# Predictions of a model fitted to DFT for possibly hypothetical materials

compound	theory	remark	mass density (ρ) [g/cm3]
non-crystalline Sn-Nb-In-O (cation ratio Sn:Nb:In = 61:29:10)	ML-r2SCAN+rVV10	a learned potential made the glass	5.99
non-crystalline Al₂₃.₈La₁₂.₅Si₄O₅₃.₇N₆	ML-r2SCAN+rVV10	a learned potential made the glass	4.30
amorphous Si43Na36Ti21 oxide	ML-r2SCAN+rVV10	a learned potential made the glass	2.64
non-crystalline arsenic-antimony-phosphorus-selenium (30 at.% As, 22 at.% Sb, 34 at.% P and 14 at.% Se)	ML-r2SCAN+rVV10	a learned potential made the glass	4.67
non-crystalline aluminum-antimony-phosphorus-selenium (9 at.% Al, 43 at.% Sb, 18 at.% P and 30 at.% Se)	ML-r2SCAN+rVV10	a learned potential made the glass	4.99
non-crystalline Si-Ti-Ca-O (cation ratio Si:Ti:Ca = 71:20:9)	ML-r2SCAN+rVV10	a learned potential made the glass	2.54
amorphous Bi22As33Se45	ML-r2SCAN+rVV10	a learned potential made the glass	5.45
non-crystalline Si₃₄.₆Ti₄.₃O₂₇.₅N₃₃.₆	ML-r2SCAN+rVV10	a learned potential made the glass	2.90
non-crystalline (Te₀.₇₄Zr₀.₁₆Si₀.₁)O₂	ML-r2SCAN+rVV10	a learned potential made the glass	5.17
non-crystalline Hf₂₄.₈La₁₃.₉O₄₂.₉N₁₈.₄	ML-r2SCAN+rVV10	a learned potential made the glass	8.32
non-crystalline P-Hf-Ca-O (cation ratio P:Hf:Ca = 66:26:8)	ML-r2SCAN+rVV10	a learned potential made the glass	3.94
non-crystalline Al-In-Si-Bi-O (cation ratio Al:In:Si:Bi = 58:18:13:11)	ML-r2SCAN+rVV10	a learned potential made the glass	4.51
non-crystalline Zr-W-O (cation ratio Zr:W = 64:36)	ML-r2SCAN+rVV10	a learned potential made the glass	5.77
non-crystalline Nb-Ta-La-O (cation ratio Nb:Ta:La = 35:34:31)	ML-r2SCAN+rVV10	a learned potential made the glass	6.24
non-crystalline yttrium-cobalt-selenium (64 at.% Y, 10 at.% Co and 26 at.% Se)	ML-r2SCAN+rVV10	a learned potential made the glass	5.01
amorphous Al64Hf32Ni4 oxide	ML-r2SCAN+rVV10	a learned potential made the glass	5.77
amorphous Si44B29Zr12Y15	ML-r²SCAN	a learned potential made the glass	4.51
non-crystalline Si₂₄.₃Mg₈.₅B₅.₅Al₄.₃O₂₈.₇N₂₈.₇	ML-r2SCAN+rVV10	a learned potential made the glass	2.76
amorphous cobalt-silicon-boron-phosphorus (80 at.% Co, 10 at.% Si, 6 at.% B and 4 at.% P)	ML-r²SCAN	a learned potential made the glass	8.13
amorphous Ge23As16Te26Se35	ML-r2SCAN+rVV10	a learned potential made the glass	4.75
non-crystalline silicon-tellurium (29 at.% Si and 71 at.% Te)	ML-r2SCAN+rVV10	a learned potential made the glass	4.51
non-crystalline In-Si-Sn-O (cation ratio In:Si:Sn = 65:18:17)	ML-r2SCAN+rVV10	a learned potential made the glass	6.06
amorphous Si53Ni21Zr17Al9 oxide	ML-r2SCAN+rVV10	a learned potential made the glass	3.25
non-crystalline Si-Zn-O (cation ratio Si:Zn = 51:49)	ML-r2SCAN+rVV10	a learned potential made the glass	3.55